| compound | symmetry | case | functional | remark | (0/1-) acceptor level above the valence band [eV] |
|---|---|---|---|---|---|
| Y2Zr2TiGeO11 | P-1 | O vacancy | ML-HSE06 | further charges may be stable | 4.45 |
| C7H9BrCuN | C2/c | Br on N's site | ML-r²SCAN with HSE06 band edges | further charges may be stable | 2.22 |
| xenotime TbPO4 | - | Fe on Tb's site | ML-r²SCAN with HSE06 band edges | further charges may be stable; 4f levels left out | 2.46 |
| defect chalcopyrite ZnAl2Te4 | - | point defect V_Al | ML-HSE06 | further charges may be stable | 0.75 |
| cubic ordered InAs0.25P0.75 | #215 | point defect N_P | ML-HSE06 | further charges may be stable | 1.52 |
| orthorhombic BeTiN2 | #33 | point defect N_i | ML-DD-RSH-CAM | further charges may be stable | 2.42 |
| rhombohedral La3O3(OH)Se | #166 | point defect V_H | ML-HSE06 | further charges may be stable | 0.63 |
| YP5 | P21/m | C on P's site | ML-r²SCAN with HSE06 band edges | further charges may be stable | 0.24 |